At the ML-r2SCAN level, a (101̄)-oriented surface of ordered ScGa₁.₅Al₄.₅ (space group C2/c) shows an electron work function of 4.12 eV.
At the ML-r2SCAN level, Ba2PdSi2O7 (space group P-421m) shows a hole eff. mass of 7.8 m_0.